Machine-learning estimates, not calculations

At the ML-estimated r2SCAN+rVV10 level, hexagonal Pt2Si3(0001) on hexagonal Ru7B3(10-10) shows a work of separation (WoS) of 4 J/m2.
According to ML-estimated r2SCAN+rVV10, tetragonal Ga2Te5(121) on tetragonal AgGaS2(101) has a work of separation (WoS) of 0.7 J/m2.
At the ML-estimated r2SCAN+rVV10 level, tetragonal NbAs(001) on tetragonal RuIn3(001) (remark: this method failed a lab check: work of separation) shows a work of separation (WoS) of 2.9 J/m2.
At the ML-estimated r2SCAN+rVV10 level, cubic LaH2(110) on hexagonal ThNi2(10-10) shows a work of separation (WoS) of 2.9 J/m2.